Machine-learning estimates for possibly hypothetical materials

Formula	Symmetry	Case	Method	Remark	Result
1L BiOBr/Rh(110) interface	-	-	ML-r²SCAN+rVV10	-	Wad (unrelaxed) 0.8 J/m2
CaMg2In2 intermetallic	I4/mmm	(001) facet	ML-r2SCAN	-	workfunction 3.2 eV
calcium magnesium tantalum oxide CaMgTa2O7	P-1	at 300 K	ML-r2SCAN	-	isotope-pure lattice thermal conductivity (LTC) 2.8 W m⁻¹ K⁻¹
lanthanum lutetium hafnium oxide La7LuHf24O8	Pmma	-	an ML model of the bands' velocities (r²SCAN, with PBEsol's spin-orbit correction)	-	plasma energy ħω_p (r2SCAN) 2.2 eV
La2CoAl intermetallic	Fm-3m	(100) facet	ML-r2SCAN	-	surface energy 0.9 J/m2
barium strontium telluride BaSr5Te6	C2/m	-	ML-r²SCAN+rVV10	without LO-TO splitting	highest Γ-point phonon frequency 146 1/cm
scandium indium sulfide Sc3InS	Pm-3m	-	ML-r2SCAN	-	Drude plasma energy ħΩ_p 2.9 eV
Sr3Se2O7	Cmc21	-	ML-r²SCANh	-	formation energy -2.1 eV per atom